Estimated by a model fitted to DFT

tetragonal NbP(103) grown on tetragonal In(110); ML-predicted r²SCAN+rVV10; work of interfacial separation 1.4 J m⁻²
hexagonal HfB2(10-11) grown on rhombohedral ZnTiO3(0001); ML-predicted r²SCAN+rVV10 (remark: this method failed a lab check: work of separation); work of interfacial separation 1.7 J m⁻²
F-43m LiAlGe(110) on P21/c As2S3(010); ML-predicted r²SCAN+rVV10; work of interfacial separation 0.8 J m⁻²
tetragonal TiAl(110) grown on cubic NdZn(100); ML-predicted r²SCAN+rVV10; work of interfacial separation 2.6 J m⁻²
hexagonal Er(10-10) grown on tetragonal FePt(101); ML-predicted r²SCAN+rVV10; work of interfacial separation 3.7 J m⁻²
Al(001) on MgO(110) (rock salt structure); ML-predicted r²SCAN+rVV10 (remark: this method failed a lab check: a work of adhesion's change between two substrates); work of separation (WoS) 1.7 J m⁻²
Pb(111)/spinel-type MgGa2O4(001); ML-predicted r²SCAN+rVV10 (remark: this method failed a lab check: a work of adhesion's change between two substrates); work of separation (WoS) 0.4 J m⁻²
hexagonal Sc5Si3(0001) grown on cubic AlAs(111)B; ML-predicted r²SCAN+rVV10 (remark: this method failed a lab check: work of separation); work of interfacial separation 2.4 J m⁻²
Pm-3m VIr3(110) on Pnma Ni2Ge(100); ML-predicted r²SCAN+rVV10; work of interfacial separation 4.6 J m⁻²
monoclinic TaSb2(10-1) grown on rhombohedral BiI3(0001); ML-predicted r²SCAN+rVV10 (remark: this method failed a lab check: work of separation); work of interfacial separation 0.2 J m⁻²
Immm V3B4(001) on Im-3m Cr(100); ML-predicted r²SCAN+rVV10; work of interfacial separation 6.6 J m⁻²
cubic CdS(110) grown on rhombohedral RbTbS2(10-14); ML-predicted r²SCAN+rVV10; work of interfacial separation 0.6 J m⁻²